Estimated by a model fitted to DFT

crystal & method & remark & W_sep [J/m^2] \\
\hline
Ir(111) (Fm-3m)/ScB2(0001) (P6/mmm) junction & ML-predicted r2SCAN+rVV10 & - & 5.41 \\
SrMg(100) (Pm-3m)/PaIr3(100) (Pm-3m) junction & ML-predicted r2SCAN+rVV10 & - & 3.88 \\
Lu(0001) (P63/mmc)/ZrSi2(010) (Cmcm) junction & ML-predicted r2SCAN+rVV10 & - & 3.82 \\
PtSe2(0001) (P-3m1)/CaZnF4(112) (I41/a) junction & ML-predicted r2SCAN+rVV10 & this method failed a lab check: work of separation & 0.36 \\
Cr(110)/SnO(001) (litharge structure) interface & ML-predicted r2SCAN+rVV10 & this method failed a lab check: a work of adhesion's change between two substrates & 1.62 \\
Ru(0001) (P63/mmc)/MnAs(10-10) (P63/mmc) junction & ML-predicted r2SCAN+rVV10 & - & 2.82 \\
P21212 Pd7Se4(010) on P3221 SiO2(10-10) & ML-predicted r2SCAN+rVV10 & this method failed a lab check: work of separation & 1.61 \\
HfTe5(010) (Cmcm)/TiAl3(101) (I4/mmm) junction & ML-predicted r2SCAN+rVV10 & - & 1.14 \\
MnIr(110) (P4/mmm)/YSF(0001) (P63/mmc) junction & ML-predicted r2SCAN+rVV10 & this method failed a lab check: work of separation & 1.13 \\
Ho(0001) (P63/mmc)/K2SiF6(111) (Fm-3m) junction & ML-predicted r2SCAN+rVV10 & this method failed a lab check: work of separation & 0.42 \\
SrMg(110) (Pm-3m)/RuAl(111) (Pm-3m) junction & ML-predicted r2SCAN+rVV10 & - & 2.9 \\
AuSn(0001) (P63/mmc)/CaMg2As2(0001) (P-3m1) junction & ML-predicted r2SCAN+rVV10 & this method failed a lab check: work of separation & 1.91 \\
Ca(111)/Al-ended Nb2AlC(0001) (211 MAX structure) interface & ML-predicted r2SCAN+rVV10 & this method has passed no lab check, and failed one on pairs that react & 1.84 \\
Al(111) (Fm-3m)/BaMoO3(100) (Pm-3m) junction & ML-predicted r2SCAN+rVV10 & - & 1.85 \\
P63/mmc RhTe(10-10) on P6/mmm YSi2(11-20) & ML-predicted r2SCAN+rVV10 & - & 1.32 \\
I4/mmm NbGa3(112) on P4/mmm CuAu(001) & ML-predicted r2SCAN+rVV10 & - & 3.07 \\
C(0001) (P63/mmc)/W(100) (Im-3m) junction & ML-predicted r2SCAN+rVV10 & - & 1.72 \\
TiSi2(001) (Cmcm)/Ba2ZrS4(001) (I4/mmm) junction & ML-predicted r2SCAN+rVV10 & this method failed a lab check: work of separation & 0.77 \\
LiPd(10-10) (P-6m2)/Bi2OS2(001) (P4/nmm) junction & ML-predicted r2SCAN+rVV10 & this method failed a lab check: work of separation & 1.33 \\
PrMg(111) (Pm-3m)/AlAsO4(0001) (P3121) junction & ML-predicted r2SCAN+rVV10 & this method failed a lab check: work of separation & 2.72 \\
GdSb(100) (Fm-3m)/MoSi2(001) (I4/mmm) junction & ML-predicted r2SCAN+rVV10 & - & 1.86 \\
Cr(100) (Im-3m)/YNiBi(100) (F-43m) junction & ML-predicted r2SCAN+rVV10 & this method failed a lab check: work of separation & 2.04 \\
Pt(111) (Fm-3m)/AgAlS2(103) (I-42d) junction & ML-predicted r2SCAN+rVV10 & this method failed a lab check: work of separation & 2.15 \\
CsHgF3(100) (Pm-3m)/GaN(111)A (F-43m) junction & ML-predicted r2SCAN+rVV10 & - & 2.35 \\
YF3(010) (Pnma)/V2O5(001) (P21/m) junction & ML-predicted r2SCAN+rVV10 & - & 0.16 \\
Nb3Al2C(110) (P4132)/Sc4C3(110) (I-43d) junction & ML-predicted r2SCAN+rVV10 & this method failed a lab check: work of separation & 3.28 \\
Ca(111)/La2SiO5(−101) (X1 oxyorthosilicate structure) interface & ML-predicted r2SCAN+rVV10 & this method failed a lab check: a work of adhesion's change between two substrates & 1.01 \\
PdCoO2(01-12) (R-3m)/TiNiSn(100) (F-43m) junction & ML-predicted r2SCAN+rVV10 & this method failed a lab check: work of separation & 2.82 \\
Dy(0001) (P63/mmc)/NiB(111) (Cmcm) junction & ML-predicted r2SCAN+rVV10 & - & 3.73 \\
LuRh2(100) (Fd-3m)/Ni3Si(100) (Pm-3m) junction & ML-predicted r2SCAN+rVV10 & - & 3.86 \\
Cr5B3(001) (I4/mcm)/Gd2BiO2(001) (I4/mmm) junction & ML-predicted r2SCAN+rVV10 & - & 3.83 \\
YScO3(110) (Pnma)/ZnF2(101) (P42/mnm) junction & ML-predicted r2SCAN+rVV10 & - & 1.81 \\